# Approximate values from a learned model (not calculations)

| Crystal | Method | Remark | Estimated Tauc gap [eV] |
|---|---|---|---|
| Si0.75Bi0.25Ox glass | ML-r²SCAN with HSE06's shift | a learned potential made the glass; this method failed a lab check | 4.70 |